Q: What does ML-r2SCAN meta-GGA give for ordered Hf0.5Zr0.5Zn2 (space group P4_1) (remark: without LO-TO splitting)?
A: The highest-frequency Γ mode without LO–TO splitting is 254 cm^-1.

Task: estimate the ML-HSE06 + SOC result for the In0.1875Al0.0625Ga0.75As/GaAs heterojunction on a (110) Ge substrate (remark: this method failed a lab check).
Answer: conduction band offset of the second layer with respect to the first layer 0.1 eV

Task: estimate the ML-r2SCAN meta-GGA result for Ba2CaAl2Ni2Pd4 (space group Im-3m).
Answer: bulk modulus B 64 GPa

Task: estimate the ML-r2SCAN meta-GGA result for Zn3FeTi4O12 (space group R3).
Answer: ΔEf -2.6 eV/atom

Task: estimate the ML-HSE06 hybrid DFT result for GeAsSe glass (atomic ratio Ge:As:Se = 15:10:75) (remark: a learned potential made the glass).
Answer: predicted energy gap excluding band tails 2.3 eV

Task: estimate the ML model of a dielectric-dependent hybrid + SOC result for the PbHfO3/KTaxSb1−xO3 (x = 0.25) heterojunction on a (001) PrScO3 substrate (remark: this method failed a lab check).
Answer: valence band offset of the first layer with respect to the second layer 1.2 eV

Task: estimate the ML-r2SCAN meta-GGA result for the (001) surface of AgIn5Se4S4 (space group P-42m).
Answer: ionisation energy 6.0 eV

Task: estimate the ML-r2SCAN meta-GGA result for the (100) surface of MnFePt4 (space group P4/mmm).
Answer: γ_surf 2.1 J m⁻²

Q: What does ML-r2SCAN meta-GGA give for PdTe on ZnO(0001)?
A: The areal energy density of the interface is 1.1 J m⁻².

Task: estimate the ML-r2SCAN+U+rVV10 result for Rb2WCl4F2 (space group C2/m).
Answer: valence-band hole effective mass 10 m0

Task: estimate the ML-r2SCAN meta-GGA result for AgSeS glass (atomic ratio Ag:Se:S = 15:40:45) (remark: a learned potential made the glass).
Answer: ε(0) 14

Q: What does ML-HSE06 + SOC give for the AlAs/InP heterojunction on a (110) GaSb substrate (remark: this method failed a lab check)?
A: The conduction band offset of the second layer with respect to the first layer is -0.5 eV.

Task: estimate the ML-r2SCAN, from the Fermi surface result for In2N (space group P4_2/nmc).
Answer: average plasma frequency 4.6 eV

Task: estimate the ML-r2SCAN meta-GGA result for Ti–La–Hf–O glass (18.2 at.% Ti, 10.2 at.% La, 6.7 at.% Hf and 65 at.% O) (remark: a learned potential made the glass).
Answer: ε(0) 25

Q: What does ML-r2SCAN meta-GGA give for the Ti2Ga3/F-terminated diamond (110) metal-semiconductor junction?
A: The areal energy density of the interface is -3.3 J m⁻².

Task: estimate the ML-r2SCAN meta-GGA result for the (101) surface of NaSr2S3 (space group Immm).
Answer: work function φ 4.3 eV

Q: What does ML-r2SCAN+rVV10 with HSE06 band edges give for a Mo (110) coating on SnO2-terminated BaSnO3 (001) (cubic perovskite type)?
A: The Schottky barrier Φn is -0.6 eV.

Task: estimate the ML-r2SCAN+U+rVV10 result for manganese tetrafluoride (space group Pnma).
Answer: valence-band hole effective mass 14 m0

Task: estimate the ML-r2SCAN meta-GGA result for B–Si–Li–O glass (22.06 at.% B, 14.58 at.% Si, 0.75 at.% Li and 62.62 at.% O) (remark: a learned potential made the glass).
Answer: ε(0) 3.7

Q: What does ML-r2SCAN+rVV10 give for NaRaP (space group P-62m) (for T = 300 K)?
A: The lattice contribution to thermal conductivity in the isotopically pure limit is 1.9 W/mK.

Task: estimate the ML-r2SCAN meta-GGA result for a crystalline Mo3NbC4/a-HfO2 gate stack (remark: a learned potential made the glass; this method failed a lab check).
Answer: gate electrode EWF 4.3 eV

Q: What does ML-r2SCAN with HSE06's shift give for B–Si–Ta–O glass (18.4 at.% B, 15.5 at.% Si, 2.2 at.% Ta and 64 at.% O) (remark: a learned potential made the glass; this method failed a lab check)?
A: The predicted Eg (Tauc) is 6.4 eV.

Q: What does ML-GW (G0W0 from r2SCAN) give for Zn2IBr5 (space group C2)?
A: The predicted band gap is 4.2 eV.

Task: estimate the ML-r2SCAN meta-GGA result for the (112) surface of Sc2IrSn (space group P4/mmm).
Answer: ΔE_ads(H2O) at the r²SCAN level -1.0 eV